{"compound": "(Nb2O5)0.573(Al2O3)0.245(HfO2)0.182 glass", "method": "ML-r2SCAN with HSE06's shift", "remark": "a learned potential made the glass; this method failed a lab check", "estimated Tauc gap [eV]": 4.29}
{"compound": "SrFe4Cu", "space_group": "P-62m", "method": "ML-r2SCAN", "ρ(300 K) [μΩ-cm]": 28.9}
{"compound": "ordered Mg1.5Zn1.5AsCl3", "space_group": "Pm-3m", "system": "V_{As}, in the growth regime where the defect forms most readily", "method": "ML-r2SCAN+rVV10 with HSE06 band edges", "remark": "further charges may be stable", "formation energy for E_F in the middle of the band gap [eV]": 2.21}
{"compound": "Ni6CuZn3", "space_group": "P2_1/m", "method": "ML-r2SCAN", "estimated bandgap [eV]": 0.00}
{"compound": "Si0.83Ti0.17O1.106N0.596 glass", "method": "ML-r2SCAN", "remark": "a learned potential made the glass", "energy of formation [eV/atom]": -2.20}
{"compound": "In0.4375Ga0.5625As/In0.1875Al0.8125As0.875Sb0.125 heterostructure, coherently strained to (001)-oriented In0.625Ga0.375As0.375P0.625", "method": "ML-HSE06 with spin–orbit coupling", "remark": "this method failed a lab check", "E_c(second layer) - E_c(first layer) [eV]": 0.75}
{"compound": "GdH3", "space_group": "P2_1/m", "method": "ML-r2SCAN+rVV10", "remark": "without LO-TO splitting", "highest-frequency Γ mode without LO–TO splitting [cm⁻¹]": 1410}
{"compound": "amorphous Fe42Ta47B11", "method": "ML-r2SCAN", "remark": "a learned potential made the glass; the modulus is about 15% above a fully relaxed glass's", "elastic modulus [GPa]": 157}